Within ML-DFT (r2SCAN), ScTa3O9 [P21] is found to have a B_0 of 144 GPa.

Cu24Zr9Cs9Se20 [#12] was studied in ML-DFT (r2SCAN), where its B_0 equals 36.4 GPa.

Within ML-DFT (r2SCAN), HgWO4 [P2/c] is found to have a B_0 of 90 GPa.

Ta3Mo2Pt [P63/mmc] was studied in ML-DFT (r2SCAN), where its B_0 equals 250 GPa.

Tl6Y12Si2Se2S27 [#165] was studied in ML-r²SCAN+rVV10, where its B_0 equals 43.4 GPa.

Ba3O6In [#8] was studied in ML-DFT (r2SCAN), where its B_0 equals 61 GPa.

ordered K1.5Na0.5PtO3 [#12] was studied in ML-DFT (r2SCAN), where its B_0 equals 94 GPa.

Within ML-DFT (r2SCAN), VTi3ScMg [#164] is found to have a B_0 of 79 GPa.

Within ML-r²SCAN+rVV10, MnCu2Cs2I6 [#11] is found to have a B_0 of 16.4 GPa.

P3SbAs2 [#36] was studied in ML-r²SCAN+rVV10, where its B_0 equals 27.0 GPa.

Within ML-DFT (r2SCAN), In2Zn4Ba3 [#12] is found to have a B_0 of 30.9 GPa.

Within ML-DFT (r2SCAN), protactinium [#189] is found to have a B_0 of 109 GPa.

Within ML-r²SCAN+U, Sr3Ga2O6 [R-3m] is found to have a B_0 of 93 GPa.

Sn5CuBeO2 [#74] was studied in ML-DFT (r2SCAN), where its B_0 equals 63 GPa.

Ti2C6P2O9 [P-1] was studied in ML-r²SCAN+rVV10, where its B_0 equals 21.4 GPa.

Within ML-DFT (r2SCAN), Ag2Mo2O11Se2 [#15] is found to have a B_0 of 48.0 GPa.